Machine-learning estimates for known or invented materials.

According to ML-DFT-HSE06, Cr3GaMn2O8 (space group Ccc2) has an estimated energy band gap of 3.49 eV.
At the ML-r2SCAN+rVV10 level, Fm-3m Co2MnSi(111) on Fm-3m RbF(100) (remark: this method failed a lab check) shows a W_sep of 0.73 J/m².
According to ML-r2SCAN+rVV10, P-3m1 MgCl2(0001) on Fdd2 PtF4(110), fit 2 (remark: this method failed a lab check) has a W_sep of 0.13 J/m².
At the ML-r2SCAN+U on a learned potential's paths level, Li migration by the vacancy mechanism in Li5ErO4 (space group P2/c) (charge: 2, path: the easiest) shows a migration energy barrier of 0.47 eV.
At the ML-DFT-r2SCAN level, Zn2Au3Ba (space group Cmcm) shows a bulk modulus B of 73 GPa.
At the ML-r2SCAN+rVV10 with HSE06 band edges level, the SrY2O4(001)/cubic ZrO2(110) heterojunction shows a valence-band edge of SrY2O4 above that of ZrO2 of -0.05 eV.
According to ML-DFT-HSE06, non-crystalline lanthanum silicon oxynitride (La0.61Si0.39O1.297N0.266) (remark: a learned potential made the glass) has an estimated energy gap including band tails of 4.40 eV.
At the ML-r2SCAN+rVV10 level, bilayer InGaTe3 (remark: this method failed a lab check) shows a work of separation W_sep of 0.250 J/m².
At the ML-DFT-HSE06 level, SnAu2MgS4 (space group P2) shows a high-frequency dielectric constant ε_∞ of 5.75.
According to ML-RPBE, the (101) surface of TiPt (space group P4/mmm) has a ΔE_CO* (RPBE) of -1.50 eV.
According to ML-DFT-HSE06, RaNiS(S2) (space group P21/m) has an estimated energy band gap of 1.30 eV.
At the ML-r2SCAN with HSE06 band edges level, a Pd5In3/Si(110) Schottky junction (remark: this method failed a lab check) shows an n-SBH of 0.62 eV.
According to ML-r2SCAN+U, Ti2BaO4 (space group I41/a) has a shear modulus μ of 39.4 GPa.
According to ML-r2SCAN with HSE06 band edges, a Ba antisite on the Ti site in TiBaN2 (space group R-3m) (optimal growth conditions for forming the defect) (remark: further charges may be stable) has a defect formation energy at mid-gap of 4.45 eV.
At the ML-DFT-r2SCAN level, TiSnO4 (space group Pc) shows a shear modulus μ of 92 GPa.
According to ML-RPBE, TiZrHf(10-10) surface (space group P-6m2) has a ΔE_OH* (RPBE) of -2.16 eV.
According to ML-r2SCAN+rVV10, a neutral N vacancy in C4H5N3 (space group Cmc21) (N-rich) has a ΔE_f of 2.34 eV.
According to ML-DFT-r2SCAN, Rh3Ir3Os3ZrSc2 (space group P3m1) has a shear modulus μ of 119 GPa.
At the ML-r2SCAN+rVV10 level, SbP3Se6(10-2) surface (space group P21/m) (from the bulk band edges) shows a VBM depth below vacuum of 5.15 eV.
At the ML-r2SCAN+U and HSE06 level, ScAlF6 (space group R-3) shows a high-frequency dielectric constant ε_∞ of 1.98.
According to ML-r2SCAN+rVV10 with HSE06 band edges, monolayer MoSe2 on PdBi2 (remark: this method failed a lab check) has an n-SBH of 0.39 eV.
According to ML-r2SCAN+rVV10, non-crystalline Se0.66S0.23P0.11 (remark: a learned potential made the glass) has a Young's modulus of 11.4 GPa.
At the ML-r2SCAN+rVV10 level, the (102) surface of CaBr2 (space group Pnma) shows a VBM depth below vacuum of 7.18 eV.
At the ML-DFT-r2SCAN level, SnZn2Ba2N4 (space group R-3m) shows a shear modulus μ of 56 GPa.